A fitted model's guesses for possibly hypothetical materials (not first-principles results)

1. Na3FeO3 [Cc]: ML-r2SCAN+U widest phononic band gap 92 cm-1
2. LiErTaSnB2 [Pmm2]: ML-r²SCAN widest phononic band gap 143 cm-1
3. Ho<sub>3</sub>Cu<sub>3</sub>Sb<sub>4</sub> [I-43d]: ML-r²SCAN widest phononic band gap 8 cm-1
4. TiFe4Ge3 [P4/mmm]: ML-r²SCAN widest phononic band gap 0 cm-1